Estimates, from a fitted model

# ML-estimated ΔH_f [eV/atom]; ML-estimated temperature of fusion [K]
Sr5Ni2: -0.05, 784
Sc2SiO4F2: -3.8, 1967
tetragonal Mn2CoMoO6 (I4/m): -1.9, 1419
gadolinium monoxide: -3.1, 2836
GaRh2: -0.48, 1598
In2FeNi: -0.10, 1124
Y9Ta3AlNO24: -3.6, 2193
Sb8S3: -0.15, 835
SrAs: -1.2, 1628
Ge2Se3S: -0.37, 834
HBr3: -0.14, 231
orthorhombic Fe3B2 (Pnma): -0.28, 1812
CaSb2F12: -2.7, 624
NPd8: 0.02, 1373
Ni0.05Mn2.95B1.95: -0.37, 1809
CsFeO2: -1.8, 1533
Na3MoS3P: -1.0, 1070
Al5AgTe8: -0.56, 1235
CeTiNbO6: -3.4, 2017
Zr3Ag3AsS10: -1.0, 1230
hafnium pyrophosphate: -3.0, 1864
rhombohedral TbRh6S8 (R-3): -0.79, 1580
Pr3Si2: -0.75, 1672
LaSeCl: -2.5, 1585
Bi7S6Cl9 (P2/c): -0.74, 765
EuFe5: 0.02, 1476
La2(CeN2)3: -1.7, 2009
K2LiDyCl6: -2.4, 929
Ce4Al3: -0.43, 1131
LuPt2: -1.0, 2445
AuMo11: 0.06, 2179
SrH12S6I2: -0.44, 461